Estimates from a network trained on simulations (not simulated directly).

Calculations on Mo with N in solid solution (650 K) with ML-r²SCAN yield a Gibbs energy of GB segregation of -2.13 eV.

Calculations on Ni with Tc in solid solution (600 K) with ML-r²SCAN yield a Gibbs energy of GB segregation of -0.22 eV.

With ML-r²SCAN, we obtain for Cu with S in solid solution (700 K) a Gibbs energy of GB segregation of -0.96 eV.

Calculations on Be in Ni at 800 K with ML-r²SCAN yield a Gibbs energy of GB segregation of -0.38 eV.

With ML-r²SCAN, we obtain for Pt with Co in solid solution (650 K) a Gibbs energy of GB segregation of 0.05 eV.

Calculations on Ta with La in solid solution (800 K) with ML-r²SCAN yield a Gibbs energy of GB segregation of -1.31 eV.

With ML-r²SCAN, we obtain for Ag with Cr in solid solution (400 K) a Gibbs energy of GB segregation of -0.04 eV.

With ML-r²SCAN, we obtain for Zr in Ru at 550 K a Gibbs energy of GB segregation of -0.65 eV.

Calculations on Al with N in solid solution (500 K) with ML-r²SCAN yield a Gibbs energy of GB segregation of -0.37 eV.

Calculations on Ir with Ni in solid solution (400 K) with ML-r²SCAN yield a Gibbs energy of GB segregation of -0.23 eV.

With ML-r²SCAN, we obtain for Al with Mo in solid solution (650 K) a Gibbs energy of GB segregation of -0.34 eV.

With ML-r²SCAN, we obtain for Rh with Y in solid solution (650 K) a Gibbs energy of GB segregation of -1.19 eV.

Calculations on F in Au at 850 K with ML-r²SCAN yield a Gibbs energy of GB segregation of -0.43 eV.

Calculations on Au with Zn in solid solution (400 K) with ML-r²SCAN yield a Gibbs energy of GB segregation of -0.18 eV.

With ML-r²SCAN, we obtain for Pt with Au in solid solution (800 K) a Gibbs energy of GB segregation of -0.15 eV.

With ML-r²SCAN, we obtain for Te in Cu at 650 K a Gibbs energy of GB segregation of -0.94 eV.

Calculations on Ti with Y in solid solution (550 K) with ML-r²SCAN yield a Gibbs energy of GB segregation of -0.27 eV.

With ML-r²SCAN, we obtain for Ru with Ta in solid solution (600 K) a Gibbs energy of GB segregation of -0.26 eV.

Calculations on Mo in Ru at 850 K with ML-r²SCAN yield a Gibbs energy of GB segregation of -0.15 eV.

Calculations on Ga in Cu at 900 K with ML-r²SCAN yield a Gibbs energy of GB segregation of -0.22 eV.

Calculations on Cu with Ge in solid solution (450 K) with ML-r²SCAN yield a Gibbs energy of GB segregation of -0.40 eV.

Calculations on W with Ga in solid solution (450 K) with ML-r²SCAN yield a Gibbs energy of GB segregation of -1.02 eV.

Calculations on Ti with La in solid solution (500 K) with ML-r²SCAN yield a Gibbs energy of GB segregation of -0.45 eV.

With ML-r²SCAN, we obtain for Os in Ni at 800 K a Gibbs energy of GB segregation of -0.15 eV.